{"compound": "C solute in Mo at 600 K", "method": "ML-r²SCAN", "Gibbs free energy of grain boundary segregation [eV]": -2.26}